ML estimates (not first-principles results):

When CoAl3O6 in No. 155 is calculated with ML-r2SCAN+U, the average electron effective mass is 4.2 m_e.
We ran ML-RPBE on La10MgGa9O30 (001) in No. 2 and found that its HCOO adsorption energy (RPBE) is -0.70 eV.
When the β-(AlxGa1−x)2O3 (x = 0.125)–β-AlxIn1−xGaO3 (x = 0.5) heterointerface, (010) orientation, at the in-plane lattice constant of β-Ga2O3 is calculated with an ML model of a dielectric-dependent hybrid+SOC (remark: this method failed a lab check), the ΔE_v (β-Al0.25Ga1.75O3 relative to β-Al0.5In0.5GaO3) is -0.19 eV.
When PbBe2BPO7 in No. 7 (at 300 K) is calculated with ML-r2SCAN+U, the lattice thermal conductivity κ_l in the absence of isotopic disorder is 2.63 W/(m·K).
When MoSi2-type OsAl2(001) with a trigonal La2O3(0001) overlayer is calculated with ML-r2SCAN+rVV10 with HSE06 band edges, the ΔE_v (La2O3 relative to OsAl2) is -3.39 eV.
When interstitial H in As2TeSe5 in Cmcm (in the growth that favours it most) is calculated with ML-r2SCAN+rVV10 with HSE06 band edges (remark: further charges may be stable), the defect formation energy at mid-gap is 0.85 eV.
When GeZr3O8 in No. 71 is calculated with an ML model of a calculation of effective masses (r2SCAN on HSE06's structure, without spin-orbit coupling), the mean hole effective mass m_h* is 1.96 m_e.
We ran ML-r2SCAN+rVV10 on amorphous silicon lutetium boron oxide (Lu/(Si+Lu+B) = 0.15, B/(Si+Lu+B) = 0.06) (remark: a learned potential made the glass) and found that its elastic modulus (E) is 65 GPa.
We ran ML-DD-RSH-CAM on the point defect H_i in GdScWO6 in No. 150 (remark: further charges may be stable) and found that its (0/+1) level relative to the valence band maximum is 4.71 eV.
When amorphous Ge78Zr11Al11 oxynitride with 50% N is calculated with ML-r2SCAN+rVV10 (remark: a learned potential made the glass), the elastic modulus (E) is 116 GPa.
When MgZn3O4 in No. 221 is calculated with ML-DFT-HSE06, the ε(0) is 18.0.
When a-Si0.86C0.035N0.105:H (14 at.% H, density 2.205 g/cm³) is calculated with ML-DFT-r2SCAN (remark: a learned potential made the glass), the static relative permittivity is 14.6.
When amorphous Sb50Sc41Ta9 oxide is calculated with an ML model of a learned potential, the specific mass is 4.65 g/cm³.
When the NaTaO3–NaNbO3 heterointerface, (001) orientation, at the in-plane lattice constant of SrTiO3 is calculated with an ML model of a dielectric-dependent hybrid+SOC (remark: this method failed a lab check), the ΔE_c (NaNbO3 relative to NaTaO3) is -0.77 eV.
When PdTh(SO4)3 in R3c is calculated with ML-DFT-HSE06, the ε_∞ is 2.78.
When the point defect Si_Sb in lapieite (CuNiSbS3) (in the growth that favours it most) is calculated with ML-r2SCAN with HSE06 band edges (remark: further charges may be stable), the defect formation energy at mid-gap is 1.86 eV.